ML estimates for real and hypothetical materials

According to ML-r2SCAN, NaSeO2 (space group P63/mmc) has an elastic stiffness C13 of 15 GPa.
At the ML-r2SCAN+rVV10 and r2SCAN level, Ge7F16 (space group Cc) shows an elastic stiffness C13 of 14 GPa.
According to ML-r2SCAN+U, La2MgCoO6 (space group R-3) has an elastic stiffness C13 of 108 GPa.
At the ML-r2SCAN level, Ca3In2Ga2F18 (space group I4122) shows an elastic stiffness C13 of 57 GPa.
According to ML-r2SCAN+rVV10, AuIrS2 (space group C2/c) has an elastic stiffness C13 of 88 GPa.
At the ML-r2SCAN level, ordered Ca3Hf0.5Ti0.5Ga2O9 (space group P-3m1) shows an elastic stiffness C13 of 111 GPa.
According to ML-r2SCAN, La2AgSn3 (space group Cm) has an elastic stiffness C13 of 36 GPa.
According to ML-r2SCAN+rVV10, CaLiSb (space group P63mc) has an elastic stiffness C13 of 16 GPa.
According to ML-r2SCAN, Y3MgCu2 (space group R-3m) has an elastic stiffness C13 of 39 GPa.
According to ML-r2SCAN, IrSc2 (space group I4/mmm) has an elastic stiffness C13 of 76 GPa.
According to ML-r2SCAN, BaGa3Ge4 (space group P4/mmm) has an elastic stiffness C13 of 34 GPa.
According to ML-r2SCAN, IrGa2Al (space group Cmcm) has an elastic stiffness C13 of 112 GPa.
According to ML-r2SCAN+rVV10, C4H8ZnO6 (space group P21/c) has an elastic stiffness C13 of 17 GPa.
According to ML-r2SCAN, La2BaCo2 (space group P4/mbm) has an elastic stiffness C13 of 24 GPa.
According to ML-r2SCAN, SrLu3Al2 (space group Pmma) has an elastic stiffness C13 of 28 GPa.
According to ML-r2SCAN+rVV10 and r2SCAN, Na3ScAs2Se6 (space group C2/m) has an elastic stiffness C13 of 25 GPa.
According to ML-r2SCAN, Ru4In3Si2 (space group P4/mmm) has an elastic stiffness C13 of 117 GPa.
At the ML-r2SCAN level, Ca2PdAu3 (space group P4mm) shows an elastic stiffness C13 of 57 GPa.
According to ML-r2SCAN, Ba2NiPdC (space group P4/mmm) has an elastic stiffness C13 of 20 GPa.
According to ML-r2SCAN, Al3Mn2Rh (space group P4/mmm) has an elastic stiffness C13 of 80 GPa.
At the ML-r2SCAN level, Sc3Ti3In6Os2Rh2 (space group P4mm) shows an elastic stiffness C13 of 80 GPa.
At the ML-r2SCAN level, Sr2ScAl5Zn2Ga4 (space group I4/mmm) shows an elastic stiffness C13 of 38 GPa.
According to ML-r2SCAN, PaLa2In6 (space group P6/mmm) has an elastic stiffness C13 of 41 GPa.
At the ML-r2SCAN level, Sc2Co2Ni2Sn4Au (space group P-4m2) shows an elastic stiffness C13 of 95 GPa.
According to ML-r2SCAN, Ca2As3Ir2Pt4 (space group Pmmm) has an elastic stiffness C13 of 118 GPa.
According to ML-r2SCAN, Y3IrGa3As2 (space group P-62m) has an elastic stiffness C13 of 66 GPa.
At the ML-r2SCAN level, V8Zn (space group I4/mmm) shows an elastic stiffness C13 of 118 GPa.
According to ML-r2SCAN+rVV10, TlYP2Se6 (space group P-1) has an elastic stiffness C13 of 16 GPa.
According to ML-r2SCAN, Ti3Re4Si4 (space group Immm) has an elastic stiffness C13 of 144 GPa.
According to ML-r2SCAN, Y3Mg3AgPd2 (space group P-62m) has an elastic stiffness C13 of 64 GPa.
At the ML-r2SCAN level, Nd2AlGeMo2 (space group Pmm2) shows an elastic stiffness C13 of 62 GPa.
At the ML-r2SCAN level, Hf3ZrZn15Pt3Rh2 (space group P3m1) shows an elastic stiffness C13 of 97 GPa.